A machine-learned model estimated all of the following values to approximate the stated functional; they are not calculations or measurements. Some random noise has been added.

ML-HSE06 hybrid DFT puts the association energy for neutral defects (energy released on pairing) for a substitutional F impurity at the Sb site neighboring S at an interstitial site in zinc blende GaSb at 3.1 eV.
What does ML-HSE06 hybrid DFT give for the binding energy E_b (neutral defects, positive means attraction) of the (Scᵢ–Clᵢ) defect complex in rutile GeO₂ (P4₂/mnm, no. 136)? 2.82 eV.
ML-HSE06 hybrid DFT puts the binding energy (drop in energy from two distant neutral defects to one neutral pair) for the nearest-neighbour configuration of a single Ta adatom and Fe on the Mo sublattice in monolayer MoS<sub>2</sub> at about 3.5 eV.
Entry for the Si–Hf complex (Si_P–Hf_i) in InP: ML-HSE06 hybrid DFT complex binding energy (> 0 is attractive) for neutral defects = 2.2 eV.
The table lists the ML-HSE06 hybrid DFT E$_b$ (neutral pair from neutral constituents, energy cost of separating the pair) for the Sb–Na complex (Sb$_\text{P}$–Na$_\text{i}$) in zinc-blende indium phosphide as 0.4 eV.
In ML-HSE06 hybrid DFT, the binding energy (positive if they attract) (between neutral defects) associated with a pair made of hydrogen in an interstitial position and tellurium replacing oxygen in α-tin monoxide is -0.1 eV.
With ML-HSE06 hybrid DFT, the pairing energy (energy released on pairing) for neutral pair from neutral constituents for F on O's site next to interstitial Sc in wurtzite ZnO (P63mc) is -0.9 eV.
What does ML-HSE06 hybrid DFT give for the E$_{bind}$ (> 0 is attractive) for neutral pair from neutral constituents of the complex formed by a missing As atom and an Al substitutional on Ga in CuAu-I ordered InGaAs$_{2}$ (P$\bar{4}$m2, ordered mixed crystal)? about 0.3 eV.
Checked the ML-HSE06 hybrid DFT binding energy (positive if they attract) (between neutral defects) for the aluminum-nitrogen pair (Al_{i}–N_{O}) in monoclinic ZrO2 and got 4.4 eV.
In the ML-HSE06 hybrid DFT description of the complex formed by a F atom occupying a P lattice site and a Be atom occupying an In lattice site in zinc-blende InP (#216), the binding energy (positive if they attract) (between neutral defects) is 1.63 eV.
The table lists the ML-HSE06 hybrid DFT binding energy E_b (neutral pair from neutral constituents, isolated defects minus complex) for an interstitial aluminum atom next to an interstitial sodium atom in GaN as 1.4 eV.
Applied to Be on Ce's site next to Sr on Ce's site in ceria (CeO2) (Fm-3m), ML-HSE06 hybrid DFT gives the Eb (positive = bound) for neutral pair from neutral constituents as about 0.3 eV.
The ML-HSE06 hybrid DFT functional places the E_bind (neutral defects, positive means attraction) for a N–Au defect pair (N_P–Au_i) in zinc-blende GaP at 0.9 eV.
Property: binding energy Eb for neutral defects (isolated defects minus complex); system: a defect pair of a beryllium-on-silicon substitution and a hafnium-on-silicon substitution (Be_Si–Hf_Si) in quartz (silica) (P3221); ML-HSE06 hybrid DFT value: 1.4 eV.
Evaluating the pairing energy (energy released on pairing) for neutral pair from neutral constituents for the complex formed by a substitutional Sb impurity at the O site and a substitutional Sb impurity at the O site (SbO–SbO) in A-lanthanum oxide with ML-HSE06 hybrid DFT gives about 0.82 eV.
ML-HSE06 hybrid DFT puts the E<sub>b</sub> for neutral pair from neutral constituents (energy released on pairing) for a scandium–niobium defect pair (Sc<sub>Si</sub>–Nb<sub>i</sub>) in alpha-quartz silicon(IV) oxide at 7.4 eV.
Note that the ML-HSE06 hybrid DFT pairing energy for neutral defects (isolated defects minus complex) for the Al_Ga–La_Ga complex in monoclinic Ga2O3 is 0.98 eV.
